Learned estimates of DFT results for known or invented materials (not first-principles results)

Within ML-r²SCAN+rVV10, P-3m1 Ge2Sb2Te5(0001) on P63/mcm Ti5Si3(10-10) (remark: this method failed a lab check) is found to have a separation work of 2.28 J/m². Within ML-r²SCAN with HSE06's shift, amorphous Mg49Cr47Ti4 oxide (remark: a learned potential made the glass; this method failed a lab check) is found to have an estimated optical gap E_opt from Tauc extrapolation of 3.82 eV.